At the ML-DFT-r2SCAN level, Al3P2Sb (Cmc2_1, #36) shows an ε∞ (r2SCAN) of 8.4.

At the ML-DFT-r2SCAN level, Nb2O7RaSr (Immm, #71) shows an electronic part of the relative permittivity (εel) of 4.64.

At the ML-DFT-HSE06 level, K6Ti3Si9As2O31 (P63/m) shows an electronic part of the relative permittivity (εel) of 2.81.

At the ML-r²SCAN+U level, Li2NiO2 (Cmc2_1, #36) shows an electronic part of the relative permittivity (εel) of 4.06.

At the ML-DFT-r2SCAN level, SrBi2Al2O7 (C2) shows an electronic part of the relative permittivity (εel) of 3.54.

According to ML-DFT-r2SCAN, K2O6OsSr (I4/m, #87) has an electronic part of the relative permittivity (εel) of 4.56.

At the ML-DFT-r2SCAN level, GeHf2O6 (P2/m, #10) shows an ε∞ (r2SCAN) of 4.30.

According to ML-DFT-r2SCAN, ErGa2O20VZn13 (P-42m, #111) has an electronic part of the relative permittivity (εel) of 4.27.

At the ML-HSEsol level, CdCu2Se4Ti (Pmn2_1, #31) shows an electronic part of the relative permittivity (εel) of 8.3.

According to ML-DFT-r2SCAN, Ba2Se4Si (P-1, #2) has an ε∞ (r2SCAN) of 5.19.

According to ML-DFT-r2SCAN, Hf2RbScSe6 (P-31m, #162) has an ε∞ (r2SCAN) of 6.23.

According to ML-r²SCAN and r²SCAN+rVV10, SrCaSiSe2S2 (Pca21) has an electronic part of the relative permittivity (εel) of 4.91.